Output of a DFT surrogate for possibly hypothetical materials (not simulated directly).

When orthorhombic K16Ag8As4P3N (space group Amm2, #38) is calculated with ML-r2SCAN+rVV10 (remark: without LO-TO splitting), the highest phonon wavenumber at q = 0 (without LO–TO splitting) is 391 cm⁻¹.
We ran ML-r2SCANh on KGaO2 (space group R3) (remark: without LO-TO splitting) and found that its highest phonon wavenumber at q = 0 (without LO–TO splitting) is 800 cm⁻¹.
When monoclinic BiBr3 (space group C2/m, #12) is calculated with ML-r2SCAN+rVV10 (remark: without LO-TO splitting), the highest phonon wavenumber at q = 0 (without LO–TO splitting) is 167 cm⁻¹.
We ran ML-r2SCAN on Sr2GeS8O28 (space group P21/c) (remark: without LO-TO splitting) and found that its highest phonon wavenumber at q = 0 (without LO–TO splitting) is 1428 cm⁻¹.
We ran ML-r2SCAN on triclinic Cu2MnGeSe4 (space group P-1, #2) (remark: without LO-TO splitting) and found that its highest phonon wavenumber at q = 0 (without LO–TO splitting) is 263 cm⁻¹.
When trigonal Na2RaCoV2O8 (space group P-3, #147) is calculated with ML-r2SCAN+U (remark: without LO-TO splitting), the highest phonon wavenumber at q = 0 (without LO–TO splitting) is 916 cm⁻¹.
We ran ML-r2SCAN on monoclinic Li2Tc4O9 (space group C2/c, #15) (remark: without LO-TO splitting) and found that its highest phonon wavenumber at q = 0 (without LO–TO splitting) is 758 cm⁻¹.
When NaMgCo2F12 (space group Pmm2) is calculated with ML-r2SCAN+U (remark: without LO-TO splitting), the highest phonon wavenumber at q = 0 (without LO–TO splitting) is 706 cm⁻¹.
When orthorhombic K2NaScP2 (space group Ibam, #72) is calculated with ML-r2SCAN+rVV10 (remark: without LO-TO splitting), the highest phonon wavenumber at q = 0 (without LO–TO splitting) is 344 cm⁻¹.
We ran ML-r2SCAN on tetragonal Ti4Sn3RuO16 (space group P42/nmc, #137) (remark: without LO-TO splitting) and found that its highest phonon wavenumber at q = 0 (without LO–TO splitting) is 806 cm⁻¹.
We ran ML-r2SCAN+rVV10 on monoclinic Mn2SnS6 (space group C2/m, #12) (remark: without LO-TO splitting) and found that its highest phonon wavenumber at q = 0 (without LO–TO splitting) is 365 cm⁻¹.
When Sr2Cu6TeS4 (space group Pmn21) is calculated with ML-r2SCAN+rVV10 (remark: without LO-TO splitting), the highest phonon wavenumber at q = 0 (without LO–TO splitting) is 335 cm⁻¹.
When orthorhombic BiCr2GeO8 (space group Cmmm, #65) is calculated with ML-r2SCAN+U (remark: without LO-TO splitting), the highest phonon wavenumber at q = 0 (without LO–TO splitting) is 746 cm⁻¹.
We ran ML-r2SCAN+U on LaLuTiGeO6 (space group P-1) (remark: without LO-TO splitting) and found that its highest phonon wavenumber at q = 0 (without LO–TO splitting) is 736 cm⁻¹.
We ran ML-r2SCAN on hexagonal Rb2TiF6 (space group P63mc, #186) (remark: without LO-TO splitting) and found that its highest phonon wavenumber at q = 0 (without LO–TO splitting) is 642 cm⁻¹.
When orthorhombic Sn2PdCl6 (space group Cmce, #64) is calculated with ML-r2SCAN (remark: without LO-TO splitting), the highest phonon wavenumber at q = 0 (without LO–TO splitting) is 332 cm⁻¹.